Values estimated by a neural network for materials that may not exist

Within ML-r2SCAN with HSE06's shift, amorphous Si44Hf32Ba24 oxide (remark: a learned potential made the glass; this method failed a lab check) is found to have an estimated Tauc band gap of 6.04 eV.